Crystal & Method & Remark & Electron barrier from the first layer into the second [eV] \\
\hline
Hg$_{0.25}$Mg$_{0.75}$S–GaAs$_{0.625}$N$_{0.375}$ heterointerface on AlAs(110) & ML-HSE06 + SOC & this method failed a lab check & 0.14 \\